Machine-learning estimates, not calculations

formula & functional & remark & result \\
\hline
P6/mmm La10Si8O3(10-10) on Cmcm HfSi2(010) & ML-r2SCAN+rVV10 & - & work of separation per unit area 2.3 J m-2 \\
I4/mmm SrO2 (001) covered by Fm-3m Co2MnGe (100) & ML-r2SCAN+rVV10 & this method failed a lab check: work of separation & work of separation per unit area 2.6 J m-2 \\
Fm-3m TbAs(100) on I4/mcm Ta2Ni(101) & ML-r2SCAN+rVV10 & - & work of separation per unit area 2.8 J m-2 \\
Fddd Ag2SO4 (001) covered by P-3m1 Ti2O (10-10) & ML-r2SCAN+rVV10 & this method failed a lab check: work of separation & work of separation per unit area 3.4 J m-2 \\
Sb (0001)/tetragonal zirconia-structured ZrO2 (001) stack & ML-r2SCAN+rVV10 & this method failed a lab check: a work of adhesion's change between two substrates & interface separation energy 0.4 J m-2 \\
P-6m2 ZrTe(10-10) on Pm-3m YPt3(110) & ML-r2SCAN+rVV10 & - & work of separation per unit area 1.9 J m-2 \\
Pm-3m FeRh(111) on Pnma PtGe(001) & ML-r2SCAN+rVV10 & - & work of separation per unit area 3.1 J m-2 \\
P2_1/m TiS3 (10-1) covered by Fd-3m Si (110) & ML-r2SCAN+rVV10 & - & work of separation per unit area 1.7 J m-2 \\
Fm-3m LaN (100) covered by Pm-3m YZn (100) & ML-r2SCAN+rVV10 & this method failed a lab check: work of separation & work of separation per unit area 1.6 J m-2 \\
F-43m TiNiSn (110) covered by I4_1/amd Sn (100) & ML-r2SCAN+rVV10 & this method failed a lab check: work of separation & work of separation per unit area 2 J m-2 \\
I4_1/amd ZrSiO4 (100) covered by Cmcm TaB (010) & ML-r2SCAN+rVV10 & this method failed a lab check: work of separation & work of separation per unit area 2.1 J m-2 \\
R-3m RbLuSe2(0001) on Pnnm CaBr2(010) & ML-r2SCAN+rVV10 & - & work of separation per unit area 0.2 J m-2 \\
F-43m CdSe (100) covered by Fm-3m Co2MnGe (100) & ML-r2SCAN+rVV10 & this method failed a lab check: work of separation & work of separation per unit area 2.1 J m-2 \\
P4/nmm CuMnAs(100) on Fd-3m C(111) & ML-r2SCAN+rVV10 & this method failed a lab check: work of separation & work of separation per unit area 3.7 J m-2 \\
P63/mmc PtSb(10-11) on I41/amd MoB(001) & ML-r2SCAN+rVV10 & - & work of separation per unit area 2.7 J m-2 \\
P4/mcc TaTe4 (100) covered by Pmmn TaNi3 (010) & ML-r2SCAN+rVV10 & - & work of separation per unit area 2.3 J m-2 \\
Cmc2_1 Mg2PN3 (100) covered by Pnma SrCaSi (001) & ML-r2SCAN+rVV10 & - & work of separation per unit area 1 J m-2 \\
I4/mcm Ta5Si3(110) on Im-3m Ta(110) & ML-r2SCAN+rVV10 & - & work of separation per unit area 4.6 J m-2 \\
P-3m1 Ti2O(01-11) on C2/m Nb6C5(021) & ML-r2SCAN+rVV10 & - & work of separation per unit area 3.8 J m-2 \\
Pmc2_1 ScAlN2 (100) [wurtzite (11-20)] covered by I4_1/amd ScVO4 (110) & ML-r2SCAN+rVV10 & - & work of separation per unit area 1.3 J m-2 \\
Fd-3m LaMg2 (100) covered by Pm-3m YPd3 (100) & ML-r2SCAN+rVV10 & - & work of separation per unit area 3.2 J m-2 \\
Ce (001)/diamond-structured C (001) stack & ML-r2SCAN+rVV10 & this method failed its lab check & interface separation energy 3.8 J m-2 \\
Ima2 Ba2In2O5 (100) covered by I-42d CuBSe2 (110) & ML-r2SCAN+rVV10 & - & work of separation per unit area 1.6 J m-2 \\
F-43m TiPtGe (110) covered by Pm-3m TiRe (110) & ML-r2SCAN+rVV10 & this method failed a lab check: work of separation & work of separation per unit area 5.1 J m-2 \\